Surrogate-model predictions

According to estimated r²SCAN+rVV10, an I4/mmm HfH₂ (101)/I4/mmm NbPd₃ (001) stack has a work of separation of 3.31 J/m². At the estimated r²SCAN+rVV10 level, the interface between Ir (001) and MgAl₂O₄ (001) (remark: this method failed a lab check: a work of adhesion's change between two substrates) shows a work of separation of 1.07 J/m². According to estimated r²SCAN+rVV10, a Cmcm ZrSi (001)/I4/mmm NbGa₃ (001) stack has a work of separation of 2.8 J/m². At the estimated r²SCAN+rVV10 level, the interface between CuAu (101) and AlPO₄ (101̄2) (remark: this method failed a lab check: a work of adhesion's change between two substrates) shows a work of separation of 0.58 J/m². According to estimated r²SCAN+rVV10, P6/mmm HfB2(11-20) on Fm-3m Au(110) has a work of separation of 3.19 J/m². At the estimated r²SCAN+rVV10 level, Im-3m Cr(110) on Cmcm Fe3Al2Si4(010) shows a work of separation of 3.28 J/m². At the estimated r²SCAN+rVV10 level, an I4̄ Zr₃Te (110)/I4₁/a BaWO₄ (001) stack (remark: this method failed a lab check: work of separation) shows a work of separation of 1.39 J/m². At the estimated r²SCAN+rVV10 level, an Imm2 Cu₂SnTe₃ (101)/R3̄ MgPSe₃ (0001) stack (remark: this method failed a lab check: work of separation) shows a work of separation of 0.26 J/m². According to estimated r²SCAN+rVV10, P42/mnm SnO2(100) on R-3m NaInS2(10-14) has a work of separation of 0.45 J/m². According to estimated r²SCAN+rVV10, an I4₁md NbAs (101)/I4̄2d CdSnAs₂ (100) stack (remark: this method failed a lab check: work of separation) has a work of separation of 1.72 J/m². At the estimated r²SCAN+rVV10 level, an I4̄2d ZnCN₂ (110)/P6₃/mmc CuScO₂ (112̄2) stack shows a work of separation of 1.32 J/m². At the estimated r²SCAN+rVV10 level, the interface between Sr (001) and Mo₂N (100) (remark: this method has passed no lab check, and failed one on pairs that react) shows a work of separation of 1.5 J/m². According to estimated r²SCAN+rVV10, a Fm3̄m Pd (111)/F4̄3m BeTe (100) stack (remark: this method failed a lab check: work of separation) has a work of separation of 2.09 J/m². According to estimated r²SCAN+rVV10, Fdd2 Au2O3(110) on P63/mmc BN(0001) has a work of separation of 0.65 J/m². At the estimated r²SCAN+rVV10 level, the interface between Be (0001) and Ru-terminated RuSi (111) (remark: this method has passed no lab check, and failed one on pairs that react) shows a work of separation of 3.75 J/m². According to estimated r²SCAN+rVV10, a P4/mmm CuAu (001)/I4₁/amd Mo₂N (001) stack has a work of separation of 3.73 J/m².